Machine-learning estimates, not calculations

ML-estimated r2SCAN+rVV10 gives a film of Heusler Co<sub>2</sub>MnGe (111) on hexagonal ScAl<sub>3</sub>C<sub>3</sub> (0001) (remark: this method failed a lab check: work of separation) an interface separation energy of 3.5 J/m².
ML-estimated r2SCAN+rVV10 gives a film of monoclinic Nb<sub>2</sub>Se (001) on cubic ZrO<sub>2</sub> (110) (remark: this method failed a lab check: work of separation) an interface separation energy of 1.3 J/m².